1. sodium tantalate/K<sub>0.5</sub>Ag<sub>0.5</sub>NbO<sub>3</sub> heterostructure on LaGaO<sub>3</sub>(001): an ML model of a dielectric-dependent hybrid + spin-orbit coupling (remark: this method failed a lab check) valence-band edge of NaTaO<sub>3</sub> above that of K<sub>0.5</sub>Ag<sub>0.5</sub>NbO<sub>3</sub> -0.91 eV
2. La<sub>0.5</sub>Bi<sub>0.5</sub>ScO<sub>3</sub>/Ca<sub>0.5</sub>Pb<sub>0.5</sub>Hf<sub>0.5</sub>Ge<sub>0.5</sub>O<sub>3</sub> heterostructure on Ba<sub>0.5</sub>Ca<sub>0.5</sub>GeO<sub>3</sub>(001): an ML model of a dielectric-dependent hybrid + spin-orbit coupling (remark: this method failed a lab check) valence-band edge of La<sub>0.5</sub>Bi<sub>0.5</sub>ScO<sub>3</sub> above that of Ca<sub>0.5</sub>Pb<sub>0.5</sub>Hf<sub>0.5</sub>Ge<sub>0.5</sub>O<sub>3</sub> 0.02 eV
3. KTa<sub>0.75</sub>Sb<sub>0.25</sub>O<sub>3</sub>/SrHf<sub>0.25</sub>Ti<sub>0.75</sub>O<sub>3</sub> heterostructure on BaSnO<sub>3</sub>(001): an ML model of a dielectric-dependent hybrid + spin-orbit coupling (remark: this method failed a lab check) valence-band edge of KTa<sub>0.75</sub>Sb<sub>0.25</sub>O<sub>3</sub> above that of SrHf<sub>0.25</sub>Ti<sub>0.75</sub>O<sub>3</sub> -0.31 eV
4. Sr<sub>0.5</sub>Pb<sub>0.5</sub>Hf<sub>0.25</sub>Ti<sub>0.75</sub>O<sub>3</sub>/sodium niobate heterostructure on KTaO<sub>3</sub>(001): an ML model of a dielectric-dependent hybrid + spin-orbit coupling (remark: this method failed a lab check) valence-band edge of Sr<sub>0.5</sub>Pb<sub>0.5</sub>Hf<sub>0.25</sub>Ti<sub>0.75</sub>O<sub>3</sub> above that of NaNbO<sub>3</sub> 0.80 eV
5. SrSn<sub>0.25</sub>Ti<sub>0.75</sub>O<sub>3</sub>/barium germanate heterostructure on BaTi<sub>0.5</sub>Ge<sub>0.5</sub>O<sub>3</sub>(001): an ML model of a dielectric-dependent hybrid + spin-orbit coupling (remark: this method failed a lab check) valence-band edge of SrSn<sub>0.25</sub>Ti<sub>0.75</sub>O<sub>3</sub> above that of BaGeO<sub>3</sub> -0.19 eV
6. SrZr<sub>0.5</sub>Hf<sub>0.5</sub>O<sub>3</sub>/LaSc<sub>0.25</sub>Lu<sub>0.75</sub>O<sub>3</sub> heterostructure on LaScO<sub>3</sub>(001): an ML model of a dielectric-dependent hybrid + spin-orbit coupling (remark: this method failed a lab check) valence-band edge of SrZr<sub>0.5</sub>Hf<sub>0.5</sub>O<sub>3</sub> above that of LaSc<sub>0.25</sub>Lu<sub>0.75</sub>O<sub>3</sub> -0.91 eV
7. K0.5Na0.5NbO3/AgTaO3 on Ba0.5Ca0.5TiO3(001): an ML model of a dielectric-dependent hybrid + spin-orbit coupling (remark: this method failed a lab check) valence-band edge of K<sub>0.5</sub>Na<sub>0.5</sub>NbO<sub>3</sub> above that of AgTaO<sub>3</sub> -0.57 eV
8. K0.5Ag0.5NbO3/KTa0.25Nb0.75O3 on SrTiO3(001): an ML model of a dielectric-dependent hybrid + spin-orbit coupling (remark: this method failed a lab check) valence-band edge of K<sub>0.5</sub>Ag<sub>0.5</sub>NbO<sub>3</sub> above that of KTa<sub>0.25</sub>Nb<sub>0.75</sub>O<sub>3</sub> 0.57 eV
9. Ca0.5Pb0.5HfO3/PbTiO3 on Ca0.5Pb0.5HfO3(001): an ML model of a dielectric-dependent hybrid + spin-orbit coupling (remark: this method failed a lab check) valence-band edge of Ca<sub>0.5</sub>Pb<sub>0.5</sub>HfO<sub>3</sub> above that of PbTiO<sub>3</sub> -0.09 eV
10. NaNbO3/Sr0.5Pb0.5Zr0.5Hf0.5O3 on LaGaO3(001): an ML model of a dielectric-dependent hybrid + spin-orbit coupling (remark: this method failed a lab check) valence-band edge of NaNbO<sub>3</sub> above that of Sr<sub>0.5</sub>Pb<sub>0.5</sub>Zr<sub>0.5</sub>Hf<sub>0.5</sub>O<sub>3</sub> -1.12 eV
11. β-AlGaO<sub>3</sub>/β-Al<sub>0.75</sub>In<sub>0.25</sub>GaO<sub>3</sub> heterostructure on β-AlGaO<sub>3</sub>(001): an ML model of a dielectric-dependent hybrid + spin-orbit coupling (remark: this method failed a lab check) valence-band edge of β-AlGaO<sub>3</sub> above that of β-Al<sub>0.75</sub>In<sub>0.25</sub>GaO<sub>3</sub> -0.15 eV
12. PbZr<sub>0.25</sub>Ti<sub>0.75</sub>O<sub>3</sub>/Ba<sub>0.5</sub>Sr<sub>0.5</sub>Zr<sub>0.25</sub>Ti<sub>0.75</sub>O<sub>3</sub> heterostructure on KTaO<sub>3</sub>(001): an ML model of a dielectric-dependent hybrid + spin-orbit coupling (remark: this method failed a lab check) valence-band edge of PbZr<sub>0.25</sub>Ti<sub>0.75</sub>O<sub>3</sub> above that of Ba<sub>0.5</sub>Sr<sub>0.5</sub>Zr<sub>0.25</sub>Ti<sub>0.75</sub>O<sub>3</sub> 0.92 eV